Compound & Symmetry & Case & Theory & Remark & Result \\
\hline
TiTc(100) on a La2SiO5(010) substrate & - & - & ML-r²SCAN+rVV10 & this method failed a lab check & work of separation 1.48 J/m² \\
Bi2NiTcO6 & No. 14 & - & ML-HSE06 & - & electronic permittivity 6.86 \\
amorphous 73.4SnO2·15.8In2O3·10.8Al2O3 & - & - & ML-r²SCAN+rVV10 & a learned potential made the glass & formation energy -1.97 eV/atom \\
Y2Ti5Ni5 & No. 155 & - & ML-r2SCAN & - & formation energy -0.28 eV per atom \\
LaY3Ag4Sn4 & P4 & (110) surface & ML-r2SCAN & - & work function 3.71 eV \\
LiCrNiSnP3O12 & No. 9 & - & ML-r²SCAN+U & - & shear modulus 54 GPa \\
Sc8Zr & I4/mmm & - & ML-r2SCAN & - & formation energy 0.09 eV per atom \\
Mn2Zn2Co4GeO14 & I-4 & (110) surface & ML-r²SCAN+U & - & ionization potential 6.48 eV \\
Ir5Be3Ge2 & No. 160 & - & ML-r2SCAN & - & predicted band gap 0.00 eV \\
In0.625Al0.0625Ga0.3125P/GaAs0.125Sb0.875 on GaAs(001) & - & - & ML-HSE06 with spin–orbit coupling & this method failed a lab check & hole barrier from the first layer into the second -1.44 eV \\
CaTa3Al3ZnOs6 & No. 62 & - & ML-r²SCAN, quasi-harmonic to first order & - & mean linear thermal expansion at 300 K by r2SCAN 6.4 10⁻⁶/K \\
amorphous 65.3Al2O3·21.5SrO·13.2SnO2 & - & - & ML-r²SCAN+rVV10 & a learned potential made the glass & formation energy -3.08 eV/atom \\
In0.375Al0.625As0.6875Sb0.3125/Zn0.6875Mg0.3125S0.875Se0.125 heterostructure grown on InP(001) & - & - & ML-HSE06 with spin–orbit coupling & this method failed a lab check & electron barrier from the first layer into the second -0.14 eV \\
amorphous 41ZrO2·38.6SiO2·16.3In2O3·4.2Ga2O3 & - & - & ML-r2SCAN & a learned potential made the glass & static dielectric constant 12.9 \\
ZnGa2Cl4 & P21/c & - & ML-r²SCAN+rVV10 & - & mean electron effective mass 1.02 electron masses \\
MgTiTeO6 & P42nm & - & ML-r2SCAN & - & electronic permittivity by r2SCAN 4.55 \\
CaIn3Cu4Sn2Ge6 & No. 164 & - & ML-r2SCAN & - & plasma frequency 3.99 eV \\
Zr2In3Cu7Sb6As4 & No. 1 & - & ML-r2SCAN & - & shear modulus 33.5 GPa \\
Ba4PtPb2O10 & No. 64 & Pb vacancy, in the growth limit that most favours this defect & ML-r²SCAN with HSE06 band edges & further charges may be stable & formation energy with Fermi level in mid gap 2.94 eV \\
crystalline ScZrN2 on amorphous ZrO2 & - & - & ML-r2SCAN & a learned potential made the glass; this method failed a lab check & effective work function 3.48 eV \\
ScCo on top of β-Ga2O3(100) & - & - & ML-r²SCAN with HSE06 band edges & this method failed a lab check & electron barrier -0.01 eV \\
ZrIrB & Cmcm & - & ML-r2SCAN & - & plasma frequency 4.62 eV \\
BeSnAsP & No. 9 & O replacing As, in the growth limit that most favours this defect & ML-r²SCAN with HSE06 band edges & further charges may be stable & formation energy with Fermi level in mid gap 3.34 eV \\
a-W0.43Si0.43Ca0.14O1.752N0.359 & - & - & ML-r²SCAN with HSE06's shift & a learned potential made the glass; this method failed a lab check & predicted Tauc gap 3.88 eV \\